{"formula": "Au4ZnZr", "sg": "P2/m", "xc": "ML-r2SCAN meta-GGA", "R(450 nm) [%]": 49.5}
{"formula": "Sr4CaIr3", "sg": "I4/mcm", "xc": "ML-r2SCAN meta-GGA", "R(450 nm) [%]": 44.5}
{"formula": "Ta4WFe5", "sg": "P4/mmm", "xc": "ML-r2SCAN meta-GGA", "R(450 nm) [%]": 52.4}
{"formula": "CaNiAl", "sg": "P4/nmm, #129", "xc": "ML-r2SCAN+rVV10", "R(450 nm) [%]": 54.1}
{"formula": "Ca6Ni2Sn", "sg": "Immm, #71", "xc": "ML-r2SCAN meta-GGA", "R(450 nm) [%]": 50.0}
{"formula": "Ba2Pa3Al12In4Pt", "sg": "P-4m2, #115", "xc": "ML-r2SCAN meta-GGA", "R(450 nm) [%]": 58.1}
{"formula": "Cu4AgZn15", "sg": "P4/mmm", "xc": "ML-r2SCAN meta-GGA", "R(450 nm) [%]": 74.1}
{"formula": "Ca6Ta13Zn5Mo3As", "sg": "Cmmm, #65", "xc": "ML-r2SCAN meta-GGA", "R(450 nm) [%]": 50.9}
{"formula": "Eu5Ru2Ti2", "sg": "Cmce, #64", "xc": "ML-r2SCAN meta-GGA", "R(450 nm) [%]": 52.0}
{"formula": "PtAgBi2", "sg": "P-3m1, #164", "xc": "ML-r2SCAN+rVV10", "R(450 nm) [%]": 61.6}
{"formula": "RbZr4Sc4S4O2", "sg": "P1, #1", "xc": "ML-r2SCAN meta-GGA", "R(450 nm) [%]": 41.0}
{"formula": "Mn2VAl", "sg": "P4/mmm, #123", "xc": "ML-r2SCAN meta-GGA", "R(450 nm) [%]": 50.0}
{"formula": "Au3Zn2Fe", "sg": "P4/mmm", "xc": "ML-r2SCAN meta-GGA", "R(450 nm) [%]": 62.8}
{"formula": "Ca2Ir4ZnGa3", "sg": "P-4m2", "xc": "ML-r2SCAN meta-GGA", "R(450 nm) [%]": 55.7}
{"formula": "RuPd6Si", "sg": "P4/mmm, #123", "xc": "ML-r2SCAN meta-GGA", "R(450 nm) [%]": 62.4}
{"formula": "TbNi2Si2", "sg": "I4/mmm", "xc": "ML-r2SCAN meta-GGA", "R(450 nm) [%]": 37.8}